Machine-learning estimates, not calculations

| Crystal | Space group | Case | Functional | Result |
|---|---|---|---|---|
| monoclinic HfO2 | - | Sc occupying one Hf site directly beside the Be_Hf substitutional defect | surrogate HSE06 | binding energy (Fermi level at the host's own trapped hole's level) 0.72 eV |
| β-Ga2O3 | - | Ga atom at an interstitial site beside a Mo atom occupying a Ga site | ML-predicted HSE06 | fixed-charge binding energy for Mo_Ga(0) + Ga_i(+3) → Mo_Ga–Ga_i(+3) 0.61 eV |
| α-quartz SiO2 | - | Sc on Si's site next to Sc on Si's site | surrogate HSE06 | fixed-charge binding energy for Sc_Si(0) + Sc_Si(0) → Sc_Si–Sc_Si(0) 0.97 eV |
| cubic Sc2O3 | Ia-3 | vacancy of Sc next to interstitial Na | ML-HSE06 | pair binding energy (v_Sc(0) + Na_i(+1) → v_Sc–Na_i(+1)) 1.38 eV |
| tungstenite (WS2) | P63/mmc | substitutional Mo on the W site directly beside Ga substituting for W | estimated HSE06 | binding energy (positive if they attract) (between neutral defects) -0.07 eV |
| wurtzite AlN | P63mc | O_N substitutional defect and Mn on the Al sublattice side by side | ML-predicted HSE06 | binding energy associated with Mn_Al(-1) + O_N(-1) → Mn_Al–O_N(-2) 0.43 eV |
| silicon | - | interstitial potassium paired with a Ni_i interstitial | ML-predicted HSE06 | energy lowering upon pairing, K_i(+1) + Ni_i(0) → K_i–Ni_i(+1) 0.04 eV |
| InGaZnO4 | P2/m | first-neighbour pair formed by the Si-on-Zn substitution and one Ca atom in place of a host In atom, an ordered alloy | surrogate HSE06 | stabilization energy of the pair in Ca_In(-1) + Si_Zn(+2) → Ca_In–Si_Zn(+1) 0.73 eV |
| h-BN | P63/mmc | Ti occupying one B site and the H_i defect on neighbouring sites | ML-HSE06 | neutral binding energy 3.4 eV |
| bixbyite In2O3 | - | complex of strontium substituting for indium and a chlorine interstitial | ML-estimated HSE06 | binding energy (positive if they attract) (Sr_In(-1) + Cl_i(+1) → Sr_In–Cl_i(0)) 0.72 eV |
| tetragonal SrTiO3 | I4/mcm, No. 140 | titanium-site vacancy next to a vanadium interstitial | estimated HSE06 | binding energy (positive if they attract) (v_Ti(0) + vanadium_i(+3) → v_Ti–vanadium_i(+3)) 1.47 eV |
| hexagonal La2O3 | P-3m1 | Lu on La's site next to Mg on La's site | estimated HSE06 | binding energy (positive if they attract) (between neutral defects) 0.16 eV |
| germanium | - | P on Ge's site next to W on Ge's site | ML-estimated HSE06 | fixed-charge binding energy for P_Ge(+1) + W_Ge(0) + e⁻ → P_Ge–W_Ge(0) 0.48 eV |
| bixbyite Y2O3 | - | Zr at a site normally held by Y adjacent to one C atom in place of a host O atom | ML-HSE06 | fixed-charge binding energy for C_O(-2) + Zr_Y(+1) → C_O–Zr_Y(-1) 1.33 eV |
| rutile TiO2 | P42/mnm | nearest-neighbour pair of the Cu_Ti substitutional defect and substitutional Re on the Ti site | estimated HSE06 | complex binding energy, Cu_Ti(0) + Re_Ti(+3) → Cu_Ti–Re_Ti(+3) 0.3 eV |
| wurtzite GaN | - | Sb_Ga-Li_i complex | estimated HSE06 | binding energy (positive if they attract) (Sb_Ga(+2) + Li_i(+1) → Sb_Ga–Li_i(+3)) -0.96 eV |
| rutile SnO2 | - | Mg replacing a Sn atom beside Fe replacing a Sn atom | ML-predicted HSE06 | binding energy (attraction positive) for Fe_Sn(0) + Mg_Sn(-2) → Fe_Sn–Mg_Sn(-2) 0.18 eV |
| hafnon (HfSiO4) | - | Mg on Hf's site next to interstitial K | estimated HSE06 | binding energy of the pair in charge state -3 -0.17 eV |
| bulk 2H-MoS2 | - | nearest-neighbor pair of a Sn_Mo substitution and Hf in place of one Mo atom | ML-estimated HSE06 | binding energy (positive if they attract) (Hf_Mo(-2) + Sn_Mo(-1) → Hf_Mo–Sn_Mo(-3)) -0.61 eV |
| zinc-blende ZnTe | - | nearest-neighbour configuration of As on the Te sublattice and S substituting for Te | ML-predicted HSE06 | binding energy for E_F pinned at the valence band's top 0.23 eV |
| ZB GaAs | - | interstitial Cl and a single C atom replacing As on neighbouring sites | estimated HSE06 | fixed-charge binding energy (q = -2) -0.02 eV |
| cubic diamond (C) | - | manganese at an interstitial site neighboring vanadium at an interstitial site | estimated DFT-HSE06 | E_bind (energy released on pairing) for Fermi level at the valence band maximum -1.58 eV |
| 4H-SiC | P63mc | Ag_Si substitution next to an O_i interstitial | ML-HSE06 | binding energy (positive if they attract) (Ag_Si(-3) + O_i(0) → Ag_Si–O_i(-3)) 0.32 eV |
| HfZrO4 | Pc | Cr at an interstitial site and the Ti_Hf substitutional defect on neighbouring sites, an ordered alloy | estimated HSE06 | charge-neutral pair binding energy 1 eV |